Estimates, from a fitted model

Columns: ML-estimated Vickers hardness H_V [GPa]; ML-estimated enthalpy of formation from the elements [eV/atom]; ML-estimated highest optical phonon frequency [meV]; ML-estimated Debye temperature [K]
GdCo$_{3}$C: 6.4 -0.28 70.1 385
P$_{0.99}$Te$_{0.01}$: 3.57 -0.02 61.9 307
Al$_{6}$P: 3.87 -0.14 51.4 465
Gd$_{2.99}$Nd$_{0.01}$Sc$_{1.994}$Cr$_{0.006}$Ga$_{3}$O$_{12}$: 11.7 -3.29 91.8 483
Ti0.1V0.9C [Fm-3m]: 33.0 -0.56 91.1 920
TaVMoW: 5.2 -0.10 35.6 317
FZnNiPt: 3.28 -1.03 42.9 247
yttrium(III) selenide [Pnma]: 2.83 -2.13 28.2 255